| Compound | Symmetry | Case | Theory | Surface energy γ [J/m²] |
|---|---|---|---|---|
| intermetallic La3HfRh8 (10-10) | P-3m1 | - | ML-r2SCAN | 1.64 |
| CaZn2Ge2 | P4/nmm | (101) surface | ML-r2SCAN | 0.76 |
| K3SbO4 | P2/c | (021) surface | ML-r²SCAN+rVV10 | 0.55 |
| LaPoCl (101) | P4/nmm | - | ML-r²SCAN+rVV10 | 0.59 |
| intermetallic Y2ScIr2 (31-1) | C2/m | - | ML-r²SCAN+rVV10 | 1.43 |
| Na3Cr3SiS8 | R-3m | (0001) surface | ML-r²SCAN+rVV10 | 0.71 |
| hafnium gallium nitride Hf4GaN2 | P6_3/mmc | (11-20) face | ML-r2SCAN | 2.11 |
| Ga3Pd4In | P63/m | (10-10) surface | ML-r2SCAN | 1.11 |